formula  space group  system  theory  ionization energy [eV]
Ge2HfO6  C2/c, #15  (1 0 -1) slab  ML-r2SCAN+rVV10  7.99
AlN4Sr2Ta  P2/c, #13  (0 1 0) slab  ML-r2SCAN  2.80